Machine-learning estimates, not calculations

1. zinc fluoride (110) [P4_2/mnm] covered by osmium diantimonide (110) [Pnnm]: ML-r2SCAN+rVV10 work of separation 0.5 J m-2
2. Fd-3m MgSc2S4(100) on Cmce Bi2TeO6(010): ML-r2SCAN+rVV10 work of separation 1.64 J m-2
3. barium iodide (001) [Pnma] covered by indium monoselenide (0001) [P-6m2]: ML-r2SCAN+rVV10 work of separation 0.21 J m-2
4. I-4 ZnGa2S4(100) on R-3m B6O(01-12): ML-r2SCAN+rVV10 work of separation 1.74 J m-2
5. dicobalt silicide (100) [Pnma] covered by lanthanum tristannide (110) [Pm-3m]: ML-r2SCAN+rVV10 work of separation 3.09 J m-2
6. FeNi3(100) [Pm-3m] covered by Sr3SnO(100) [Pm-3m]: ML-r2SCAN+rVV10 work of separation 2.55 J m-2
7. I4/m Ti5Se4(100) on P213 RuSi(110): ML-r2SCAN+rVV10 (remark: this method failed a lab check: work of separation) work of separation 1.53 J m-2
8. strontium pyrotantalate (010) [Cmcm] covered by calcium stannate (01-12) [R-3]: ML-r2SCAN+rVV10 work of separation 1.1 J m-2